Formula, Functional, Areal energy density of the interface [J/m^2]
PdSi/InP(110) interface, ML-r²SCAN, 0.70
Ga/InAlP2(110) interface, ML-r²SCAN, 0.48
Ti3Au/AlGaSb2(001) interface, ML-r²SCAN, 0.48
"ZrIr2/Si(001) interface, with Ga segregation", ML-r²SCAN, 0.10
Pd2B/ZnO(0001) interface, ML-r²SCAN, 0.80
Er3Si5/GaN(10-10) interface, ML-r²SCAN, 0.12
SrSi/β-Ga2O3(001) interface, ML-r²SCAN, -2.74
"Er5Si3/Si(111) interface, with Cl segregation", ML-r²SCAN, -0.33